Surrogate-model predictions

| crystal | method | remark | work of separation [J/m²] |
|---|---|---|---|
| R32 Ni3Se2(10-11) on Fd-3m YRh2(100) | ML-estimated r2SCAN+rVV10 | - | 2.09 |
| F-43m AlAs(110) on Pnnm FeSe2(101) | ML-estimated r2SCAN+rVV10 | - | 0.86 |
| tetragonal Pt$_2$Si(100)/tetragonal BaTiO$_3$(100) | ML-estimated r2SCAN+rVV10 | this method failed a lab check: work of separation | 1.31 |
| hexagonal TaB$_2$(0001)/hexagonal LiPd(10$\bar{1}$1) | ML-estimated r2SCAN+rVV10 | - | 3.49 |